# Learned estimates of DFT results for known or invented materials (not first-principles results)

BeCu on Si(001), with segregated Ti by ML-r²SCAN with HSE06 band edges (remark: this method failed a lab check) -> electron barrier 0.4 eV